Formula	Space group	Method	Formation energy [eV/atom]
ScAg2BS4	Cm	ML-DFT (r2SCAN)	-0.8